Rough figures, taken from calculations and perturbed at random

When the Al vacancy (V_Al) in alpha-aluminium oxide in R3̄c, no. 167 is calculated with approximate HSE06 (remark: the host may rearrange around v_Al(+1); v_Al can rearrange into a lower defect), the (+1/0) charge transition level above the VBM is 0.88 eV.
We ran approximate HSE06 on In on Ga's site next to interstitial N in wurtzite GaN in P63mc and found that its (+1/0) charge transition level above the VBM is 1.73 eV.